Estimates, from a fitted model

For each compound: ML-estimated incompressibility [GPa]; ML-estimated volume per atom [Å³]; ML-estimated enthalpy of formation ΔH_f [eV per atom]; ML-estimated elastic modulus [GPa]; ML-estimated coefficient of linear thermal expansion [ppm/°C]
K2SnTeO6 is 130, 13.00, -1.8, 195, 11.6
ytterbium iridium sulfide Yb2Ir2S7 is 90, 18.74, -1.2, 113, 9.6
Bi1.1Sb0.9Te3 is 38, 32.8, -0.14, 49.3, 15.6
Fe3In intermetallic is 110, 14.01, 0.05, 119, 13.9
manganese aluminum ruthenium oxide Mn4AlRuO8 is 160, 10.92, -2.1, 148, 8.4
cubic zinc nitrate (space group Pa-3, #205) is 30, 11.86, -0.64, 31.5, 25.3
orthorhombic LiCe2O3Br (space group Immm, #71) is 71, 16.94, -3.3, 102, 15.2
aluminum gadolinium sulfide AlGd3S6 is 74, 22.4, -2.1, 83, 11.7